- Sc5As2 (C2/c, No. 15): ML-DFT-r2SCAN interband contribution to ε2 at 1.25 eV 21
- TaYCu4 (C2/m): ML-DFT-r2SCAN interband contribution to ε2 at 1.25 eV 30